Estimated by a model fitted to DFT

Crystal  Case  Functional  Binding energy (positive if they attract) (C_O(-2) + Cd_Hf(-2) → C_O–Cd_Hf(-4)) [eV]
monoclinic HfO2  Cd atom occupying a Hf site beside C replacing an O atom  ML-HSE06  -1.04